Estimated by a model fitted to DFT

We ran estimated r2SCAN+rVV10 on Mo (100)/CoSn2 (101) and found that its work of separation is 3.53 J/m².

When ZrSiO4 (110)/CuAlTe2 (001) is calculated with estimated r2SCAN+rVV10, the work of separation is 0.24 J/m².

When a Hf (0001) coating on W2B (101) is calculated with estimated r2SCAN+rVV10 (remark: this method has passed no lab check, and failed one on pairs that react), the work of separation is 5.28 J/m².

When a Pd (111) coating on NaF (110) is calculated with estimated r2SCAN+rVV10 (remark: this method failed a lab check: a work of adhesion's change between two substrates), the work of separation is 0.63 J/m².

When Pm-3m TmAu(110) on P4/mbm Nb3Si2(110) is calculated with estimated r2SCAN+rVV10, the work of separation is 3.34 J/m².

When ScAl3 (110)/Nb2C (100) is calculated with estimated r2SCAN+rVV10, the work of separation is 3.62 J/m².

We ran estimated r2SCAN+rVV10 on Pm-3m TbMg(111) on Pm-3n V3Ge(110) and found that its work of separation is 3.09 J/m².

We ran estimated r2SCAN+rVV10 on MnPt (101)/SnSe (100) [Pnma] (remark: this method failed a lab check: work of separation) and found that its work of separation is 1.21 J/m².

We ran estimated r2SCAN+rVV10 on NiSi (001)/Zr2Si (211) and found that its work of separation is 3.44 J/m².

When ZrMo2 (100)/Rb2S3 (010) is calculated with estimated r2SCAN+rVV10 (remark: this method failed a lab check: work of separation), the work of separation is 3.32 J/m².

When Hf3Si2 (110)/Sn (100) is calculated with estimated r2SCAN+rVV10, the work of separation is 3.23 J/m².

When ThGe (100)/Nb4AlC3 (0001) is calculated with estimated r2SCAN+rVV10, the work of separation is 3.06 J/m².